Surrogate-model predictions for materials that may not exist (not calculations)

crystal  theory  remark  hole barrier from the first layer into the second [eV]
Al0.9375Ga0.0625Sb/In0.4375Al0.25Ga0.3125As0.1875Sb0.8125 on InP(001)  ML-HSE06 + spin-orbit coupling  this method failed a lab check  -0.3
Ge₀.₂₅Si₀.₇₅/Mg₀.₆₈₇₅Zn₀.₃₁₂₅S on Si₀.₉₀₆₂₅Sn₀.₀₉₃₇₅(001)  ML-HSE06 + spin-orbit coupling  this method failed a lab check  2.1
In₀.₄₃₇₅Ga₀.₅₆₂₅As₀.₆₈₇₅P₀.₃₁₂₅/AlP₀.₇₅As₀.₂₅ on In₀.₃₇₅Ga₀.₆₂₅As(001)  ML-HSE06 + spin-orbit coupling  this method failed a lab check  0.5
GaAs/GaSb₀.₅₆₂₅P₀.₄₃₇₅ on InP(001)  ML-HSE06 + spin-orbit coupling  this method failed a lab check  -0.1
MgSe/Ga₀.₃₇₅In₀.₆₂₅As on GaAs(001)  ML-HSE06 + spin-orbit coupling  this method failed a lab check  -1.9
ZnSe/AlAs on In0.875Al0.125As(001)  ML-HSE06 + spin-orbit coupling  this method failed a lab check  -0.4
Al₀.₆₂₅Ga₀.₃₇₅As₀.₃₁₂₅P₀.₆₈₇₅/In₀.₁₂₅Ga₀.₈₇₅As₀.₅P₀.₅ on GaAs(110)  ML-HSE06 + spin-orbit coupling  this method failed a lab check  -0.4
Al₀.₁₈₇₅In₀.₈₁₂₅Sb/Al₀.₄₃₇₅In₀.₅₆₂₅Sb on MgSe₀.₅₆₂₅Te₀.₄₃₇₅(001)  ML-HSE06 + spin-orbit coupling  this method failed a lab check  0.2
GaSb₀.₇₅As₀.₂₅/In₀.₇₅Al₀.₁₈₇₅Ga₀.₀₆₂₅As on InAs(110)  ML-HSE06 + spin-orbit coupling  this method failed a lab check  0.6
Si0.75Ge0.25/Al0.1875Ga0.8125As0.5P0.375Sb0.125 on Si(001)  ML-HSE06 + spin-orbit coupling  this method failed a lab check  -0.2
InAs₀.₁₂₅P₀.₅₆₂₅Sb₀.₃₁₂₅/InAs₀.₂₅P₀.₄₃₇₅Sb₀.₃₁₂₅ on In₀.₆₂₅Al₀.₃₇₅As(001)  ML-HSE06 + spin-orbit coupling  this method failed a lab check  0.0
MgTe₀.₈₇₅Se₀.₁₂₅/Cd₀.₈₇₅Mg₀.₁₂₅Se₀.₂₅Te₀.₇₅ on MgSe₀.₃₇₅Te₀.₆₂₅(001)  ML-HSE06 + spin-orbit coupling  this method failed a lab check  -0.5